Estimated by a model fitted to DFT

## P4/mmm CoPt (001) deposited on Pm-3m HfIr3 (111)
estimated r2SCAN+rVV10 results
work of separation: 4.75 J/m²

## I-42d CuGaS2(110) on C2/c LiTa3O8(110)
estimated r2SCAN+rVV10 results
work of separation: 0.51 J/m²

## Fm-3m LaN (100) deposited on Fm-3m Rb2S (110)
estimated r2SCAN+rVV10 results
work of separation: 0.45 J/m²

## P21/m TiS3 (001) deposited on F-43m VFeSb (110)
estimated r2SCAN+rVV10 results
work of separation: 2.09 J/m²

## P63/mmc NiSb (10-10) deposited on Pm-3m PrCd (100)
estimated r2SCAN+rVV10 results
work of separation: 2.51 J/m²

## P-31c Ti6O (0001) deposited on C2/m TaAs2 (10-1)
estimated r2SCAN+rVV10 results
work of separation: 3.31 J/m²

## Pbam Y4C5 (010) deposited on Pnma SrCaSn (100)
estimated r2SCAN+rVV10 results
remark: this method failed a lab check: work of separation
work of separation: 1.24 J/m²

## Pnnm Pd2B (010) deposited on Imma BaAg2 (011)
estimated r2SCAN+rVV10 results
work of separation: 2.05 J/m²

## I4mm Pb2ZrTiO6(110) [perovskite (100)] on I-42d MgGeAs2(100)
estimated r2SCAN+rVV10 results
work of separation: 1.41 J/m²

## Pm-3n Mo3Si (110) deposited on Fm-3m KI (110)
estimated r2SCAN+rVV10 results
remark: this method failed a lab check: work of separation
work of separation: 0.95 J/m²

## P63/mmc RhTe (10-10) deposited on P6/mmm NbAu2 (10-11)
estimated r2SCAN+rVV10 results
work of separation: 1.7 J/m²

## Fm-3m ErSb(100) on Pm-3n Nb3Au(100)
estimated r2SCAN+rVV10 results
work of separation: 2.24 J/m²

## R-3m RbLaS2 (0001) deposited on I4/mcm RbN3 (100)
estimated r2SCAN+rVV10 results
work of separation: 0.21 J/m²

## R-3m PtCoO2 (01-12) deposited on R-3m CsICl2 (01-12)
estimated r2SCAN+rVV10 results
remark: this method failed a lab check: work of separation
work of separation: 0.7 J/m²

## P63/mmc Co (0001) deposited on Cmcm YSi (010)
estimated r2SCAN+rVV10 results
work of separation: 2.38 J/m²

## Fm-3m Pd (110) deposited on F-43m LiZnP (110)
estimated r2SCAN+rVV10 results
remark: this method failed a lab check: work of separation
work of separation: 2.79 J/m²